Estimates for ideal, clean interfaces

{"compound": "CaF2(110) with an Au(001) overlayer", "method": "surrogate r²SCAN+rVV10", "remark": "this method failed a lab check: a work of adhesion's change between two substrates", "interface separation energy [J m⁻²]": 0.53}
{"compound": "Im-3m Nb(110)/Fm-3m Li2Se(111)", "method": "surrogate r²SCAN+rVV10", "remark": "this method failed a lab check: work of separation", "work of separation per unit area [J m⁻²]": 0.71}